Values estimated by a neural network for materials that may not exist (not first-principles results):

At the ML-hybrid DFT (HSE06) level, monoclinic SrHgO4 (P2_1/c) shows a ρ of 6.41 g/cm3. According to ML-DFT (r2SCAN), HfCu2P2 (I4/mmm) has a ρ of 8.48 g/cm3. At the ML-DFT (r2SCAN) level, monoclinic TlLa3O2 (C2/m) shows a ρ of 7.50 g/cm3. At the ML-DFT (r2SCAN) level, hexagonal TlAuZr (P6_3mc) shows a ρ of 12.6 g/cm3.